# Approximate values from a learned model (not calculations)

With ML-r2SCAN meta-GGA, we obtain for MnGa2Se2S2 (C2) a distance to the next valence band of its spin of 0.104 eV.
With ML-r2SCAN+U, we obtain for RaNi3Mn2O8 (P4mm) a distance to the next valence band of its spin of 0.044 eV.
With ML-r2SCAN+rVV10, we obtain for CsPb2NpCl8 (P2/m) a distance to the next valence band of its spin of 0.109 eV.
Calculations on Na2USb2S6 (C2/m) with ML-r2SCAN+rVV10 yield a distance to the next valence band of its spin of 0.088 eV.
With ML-r2SCAN meta-GGA, we obtain for Li2Cu2NpS4 (Cm) a distance to the next valence band of its spin of 0.170 eV.
With ML-r2SCAN meta-GGA, we obtain for K2PaNpSe6 (P2_1) a distance to the next valence band of its spin of 0.056 eV.
Calculations on Ba3CeGaS6 (Pban) with ML-r2SCAN+rVV10 yield a distance to the next valence band of its spin of 0.000 eV.
With ML-r2SCAN+rVV10, we obtain for C16H14IrF4O2S2 (P-1) a distance to the next valence band of its spin of 0.167 eV.
With ML-r2SCAN+U, we obtain for Au2MoS5 (P4/m) a distance to the next valence band of its spin of 0.023 eV.
With ML-r2SCAN+U, we obtain for Rb3ZnNi2F9 (P4/mmm) a distance to the next valence band of its spin of 0.003 eV.
Calculations on Rb2CuAlF7 (Imma) with ML-r2SCAN meta-GGA yield a distance to the next valence band of its spin of 0.500 eV.
With ML-r2SCAN+U, we obtain for Ni3SiO5 (P2_1/m) a distance to the next valence band of its spin of 0.007 eV.
Calculations on YMnInO5 (Pnma) with ML-r2SCAN+U yield a distance to the next valence band of its spin of 0.003 eV.
With ML-r2SCAN+rVV10, we obtain for KCa2CeAgBr11 (P42/mmc) a distance to the next valence band of its spin of 0.026 eV.
With ML-r2SCAN+U, we obtain for MnSi7Sn7F46 (P3_1) a distance to the next valence band of its spin of 0.083 eV.
With ML-r2SCAN+rVV10, we obtain for Ca2ZnCoO2S2 (P3m1) a distance to the next valence band of its spin of 0.012 eV.
Calculations on Sm2Gd3YRhO10 (P-3m1) with ML-r2SCAN meta-GGA yield a distance to the next valence band of its spin of 0.064 eV.
With ML-r2SCAN+U+rVV10, we obtain for K2NiICl3 (P-1) a distance to the next valence band of its spin of 0.080 eV.
Calculations on Au2U2O7 (Fd-3m) with ML-r2SCAN+U yield a distance to the next valence band of its spin of 0.003 eV.
Calculations on Rb2V2OsS2Cl8 (P-1) with ML-r2SCAN+rVV10 yield a distance to the next valence band of its spin of 0.048 eV.
With ML-r2SCAN+rVV10, we obtain for KCeSSe (P-3m1) a distance to the next valence band of its spin of 1.125 eV.
With ML-r2SCAN meta-GGA, we obtain for La2Cu2O5 (C2/m) a distance to the next valence band of its spin of 0.058 eV.
With ML-r2SCAN+U, we obtain for AgYMo2O8 (I-4) a distance to the next valence band of its spin of 0.047 eV.
With ML-r2SCAN+rVV10, we obtain for Cs3KNp2Se6 (C2/m) a distance to the next valence band of its spin of 0.015 eV.
With ML-r2SCAN meta-GGA, we obtain for GdCu2O4 (I4_1/a) a distance to the next valence band of its spin of 0.370 eV.
Calculations on MgMn2(CuO4)2F2 (P1) with ML-r2SCAN+U yield a distance to the next valence band of its spin of 0.076 eV.
Calculations on Cu2SiTe2S (Cmc2_1) with ML-r2SCAN meta-GGA yield a distance to the next valence band of its spin of 0.062 eV.
Calculations on cubic double perovskite Sr2CrNbO6 with ML-r2SCAN+U yield a distance to the next valence band of its spin of 0.297 eV.
Calculations on Ge24H32FeN8O4 (P-1) with ML-r2SCAN+rVV10 yield a distance to the next valence band of its spin of 0.548 eV.
With ML-r2SCAN+rVV10, we obtain for Na4Ce2PmI15 (Pc) a distance to the next valence band of its spin of 0.005 eV.
With ML-r2SCAN+U+rVV10, we obtain for CaCo2Mn4O12 (C2) a distance to the next valence band of its spin of 0.099 eV.
With ML-r2SCAN meta-GGA, we obtain for La3OsO7 (Cmcm) a distance to the next valence band of its spin of 0.004 eV.